Crystal, Space group, Case, Method, Remark, Result
crystalline TaVN2/amorphous SiO2 gate stack, -, -, ML-r2SCAN, a learned potential made the glass, ideal work of separation with unrelaxed surfaces 1.15 J m⁻²
CaMn2Ga5, Immm, (100) slab, an ML model of the study of adsorption in HSE06+D4 (starting from r2SCAN's structures), -, H adsorption energy (HSE06+D4) -0.56 eV
MgSiO3, Cmcm, oxygen interstitial (O_i), ML-r2SCAN with HSE06 band edges, further charges may be stable, charge-state transition level (0/+1) referenced to the VBM 1.13 eV
RuP4, P-1, phosphorus-site vacancy (V_P), ML-r2SCAN with HSE06 band edges, further charges may be stable, charge-state transition level (-1/0) referenced to the VBM 1.06 eV
Sc3Pd4Re4, Immm, -, ML-r2SCAN, -, plasma frequency ωp 3.26 eV
"amorphous tin-arsenic-tellurium (27 at.% Sn, 7 at.% As and 66 at.% Te)", -, -, ML-r2SCAN+rVV10, a learned potential made the glass, E_form -0.01 eV/atom
Ca2Cu3, R-3m, (01-15) slab, ML-r2SCAN+rVV10, -, workfunction 3.02 eV
Al5Si2C11N17, Pbcn, -, ML-r2SCAN, -, static dielectric constant κ 6.6